Approximate values: calculated results with some random noise added.

The approximate HSE06 value of the binding energy (positive if they attract) (between neutral defects) for Zr replacing Si adjacent to Ga replacing Si in α-quartz silicon(IV) oxide (P3221, #154) is -0.4 eV.
For F replacing C adjacent to B replacing Si in 4H-carborundum, approximate HSE06 gives the binding energy (positive if they attract) (between neutral defects) as 4.28 eV.
Property: binding energy (positive if they attract) (between neutral defects); system: Ge on Ga's site next to Ge on Ga's site in β-Ga2O3 (C2/m); approximate HSE06 value: about -0.3 eV.
Within approximate HSE06, the binding energy (positive if they attract) (between neutral defects) for a substitutional In impurity adjacent to a substitutional As impurity in germanium comes to about 1.0 eV.
With approximate HSE06, the binding energy (positive if they attract) (between neutral defects) for N replacing O adjacent to Ga replacing Sn in tetragonal tin(II) oxide is about 1.0 eV.
The value we adopt for the approximate HSE06 binding energy (positive if they attract) (between neutral defects) of N on As's site next to O on As's site in zinc-blende GaAs (F-43m) is about 0.17 eV.
If you need the binding energy (positive if they attract) (between neutral defects) for N replacing O adjacent to Cl replacing O in baddeleyite (zirconium(IV) oxide), approximate HSE06 gives 3.7 eV.
Density functional theory with approximate HSE06 puts the binding energy (positive if they attract) (between neutral defects) for Hf on Ga's site next to Zn on Ga's site in β-Ga2O3 (C2/m) at 3.6 eV.
Our approximate HSE06 estimate of the binding energy (positive if they attract) (between neutral defects) for the O vacancy adjacent to Be replacing Ga in beta-gallium sesquioxide (C2/m, #12) is 1.84 eV.
[approximate HSE06] The binding energy (positive if they attract) (between neutral defects) for interstitial F adjacent to C replacing Si in alpha-quartz silicon(IV) oxide (P3221, #154) (remark: C_Si–F_i(0) can rearrange into a lower defect; C_Si–F_i can rearrange into a lower defect; F_i can rearrange into a lower defect) is about 0.39 eV.
For reference, the approximate HSE06 binding energy (positive if they attract) (between neutral defects) for a substitutional Se impurity adjacent to a substitutional In impurity in elemental silicon is 2.17 eV.
As for Na replacing Sn adjacent to Ga replacing Sn in α-tin(II) oxide (P4/nmm, #129), the binding energy (positive if they attract) (between neutral defects) with approximate HSE06 comes out at about 0.55 eV.
